FeVWO7 (P-1, no. 2)
functional: ML-r2SCANh
magnetization: 0.000 T

ZnCo2Ge2Te7 (P-1, no. 2)
functional: ML-r2SCAN+rVV10 and r2SCAN
ΣI_IR: 1180 km/mol